Estimates for ideal, clean interfaces

* hexagonal NbSi2(10-11)/cubic K2S(111) interface: surrogate r2SCAN+rVV10 (remark: this method failed a lab check: work of separation) work of separation 0.6 J/m²
* cubic Nb3Sn(110)/cubic Nb3Pt(110) interface: surrogate r2SCAN+rVV10 work of separation 6.1 J/m²
* orthorhombic SrSn(001)/cubic NdSb(100) interface: surrogate r2SCAN+rVV10 work of separation 0.8 J/m²
* cubic Pt(111)/tetragonal Zr2Si(101) interface: surrogate r2SCAN+rVV10 work of separation 5.3 J/m²